Estimates, from a fitted model

Columns: ML-estimated bulk modulus [GPa]; ML-estimated thermal conductivity [W/(m K)]; ML-estimated Debye θ [K]; ML-estimated formation energy [eV/atom]; ML-estimated melting temperature [K]
OV₃ | 220 12.3 519 -1.10 1982
Rb3Eu5Si6Se20 | 27.1 0.87 171 -1.27 1125
FeI₂O₆ | 41.5 2.30 261 -0.69 821
GaO₆RuSr₂ | 157 3.09 432 -2.35 1807
Br₅KPb₂ | 15.8 0.394 124 -1.23 708
Cu₀.₉₆Li₀.₀₄P₂ | 89 3.06 416 -0.20 1074
Cr₁.₇Ni₀.₃O₃ | 213 8.4 624 -2.25 2132
K7Fe3O8 | 45.4 2.08 306 -1.72 1183
GdSc3Te3O12 | 84 1.52 356 -2.62 1554
Mo₀.₂₁Nb₀.₇₉Te₂ | 46.1 2.14 187 -0.46 1467
P6/mmm Ti₀.₅Zn₀.₅B₁.₉₇ | 199 47.9 881 -0.59 2194
Zn₀.₉₆Cu₀.₀₂₇Ca₀.₀₀₃Pb₀.₀₁CO₃ | 125 3.35 521 -1.67 1131
K₀.₅₉Na₁.₄₁MgC₂O₆ | 61 2.40 499 -2.13 1048
ZnBrF | 32.4 1.93 224 -1.85 818
Ti₁.₀₄Zn₀.₅₇₆Pd₁.₃₄₄O₄ | 171 3.57 426 -2.00 1564
I₃Rb | 6.3 0.457 91.2 -0.86 519
LuTlAu2 | 102 28.5 150 -0.59 1425
NaNdO₂ | 85 3.61 401 -2.97 2110
Ce4Bi2WO12 | 111 1.28 320 -2.90 1822
AgAsMn | 69 1.62 226 -0.13 1175
Mo₃Ga₁.₈Te₅.₂ | 42.9 3.14 204 -0.36 1296
Cs2RbHfBF10 | 22.8 0.81 189 -3.51 817
RhTe₂Zn₃ | 65 7.4 214 -0.46 1184
Ho₂Pt₃ | 153 13.8 238 -1.14 2125